ML-r2SCAN meta-GGA predicts that Ni<sub>9</sub>CuGa<sub>2</sub> (P4/mmm, no. 123) has an electron spin polarisation at ε<sub>F</sub> of -59 %.